Li3AtBr2 (Cc, no. 9) / ML-r2SCAN+rVV10 / effective mass (holes) 2.12 mₑ
BaZn3N3H6F5 (P-1, no. 2) / ML-r2SCAN / effective mass (holes) 4.6 mₑ
TaCs2Br5Cl (I4mm, no. 107) / ML-r2SCAN+rVV10 / effective mass (holes) 10.5 mₑ
potassium perrhenate (I41/a, no. 88) / ML-r2SCAN / effective mass (holes) 8.2 mₑ
C6H8KNO4 (C2/c) / ML-r2SCAN+rVV10 / effective mass (holes) 10.4 mₑ
cadmium metaniobate (P21/m, no. 11) / ML-r2SCAN+U / effective mass (holes) 3.2 mₑ
GaTlK2Te4 (I-42m, no. 121) / ML-r2SCAN+rVV10 / effective mass (holes) 0.71 mₑ
Al4Ba2Se13 (P21/c, no. 14) / ML-r2SCAN / effective mass (holes) 2.26 mₑ
Mo2GaLiO8 (P-1, no. 2) / ML-r2SCAN / effective mass (holes) 8.9 mₑ
IrSCl (P63mc, no. 186) / ML-r2SCAN+rVV10, averaged at 300 K / mean hole effective mass m_h* 1.58 mₑ
PbThCs2Se3S (P1, no. 1) / ML-r2SCAN+rVV10 / effective mass (holes) 0.88 mₑ
Al2TeSe2 (I41md, no. 109) / ML-r2SCAN+rVV10 / effective mass (holes) 2.09 mₑ
AcScCoO6 (P-421m) / ML-r2SCAN / effective mass (holes) 3.12 mₑ
Bi2Sn2Se5 (P-3m1) / ML-r2SCAN+rVV10 / effective mass (holes) 0.33 mₑ
Lu5B9O21 (P2/c, no. 13) / ML-r2SCAN / effective mass (holes) 7.9 mₑ
Rb2GePu3O12 (P-1, no. 2) / ML-r2SCAN / effective mass (holes) 8.9 mₑ
Hg2Cu2O7·2H2O (P-1, no. 2) / ML-r2SCAN / effective mass (holes) 4.8 mₑ
C12H10BrNO2Ru (P-1) / ML-r2SCAN+rVV10 / effective mass (holes) 16.2 mₑ
ReSi2F6 (C2/c, no. 15) / ML-r2SCAN+U+rVV10 / effective mass (holes) 7.9 mₑ
TaCuSbO6 (I-43m, no. 217) / ML-r2SCAN / effective mass (holes) 6.0 mₑ
Na6Ta4Cu3SbS16 (R3m) / ML-r2SCAN+rVV10 / effective mass (holes) 2.46 mₑ
KLi3Zr2Se6 (C2/m) / ML-r2SCAN+rVV10 / effective mass (holes) 0.62 mₑ
CaHoO3 (P63cm, no. 185) / ML-r2SCAN+U / effective mass (holes) 3.4 mₑ
C24H20Zn2Cl2P12Ta2 (P-1) / ML-r2SCAN+rVV10 / effective mass (holes) 6.7 mₑ